{"compound": "R-3m NaYS2(10-14) on R-3m RbTbSe2(10-14)", "method": "ML-r²SCAN+rVV10 with HSE06 band edges", "remark": "4f levels left out", "valence band offset ΔE_v (positive if lower in RbTbSe2) [eV]": -0.82}
{"compound": "cubic zinc sulfide (110)/tetragonal palladium sulfide (110)", "method": "ML-r²SCAN+rVV10 with HSE06 band edges", "valence band offset ΔE_v (positive if lower in PdS) [eV]": -0.25}
{"compound": "orthorhombic SrCaGe(100)/cubic YAG(110)", "method": "ML-r²SCAN+rVV10 with HSE06 band edges", "valence band offset ΔE_v (positive if lower in Y3Al5O12) [eV]": 4.43}
{"compound": "tetragonal tribarium silicate (112)/hexagonal indium nitride (10-10)", "method": "ML-r²SCAN+rVV10 with HSE06 band edges", "valence band offset ΔE_v (positive if lower in InN) [eV]": -0.11}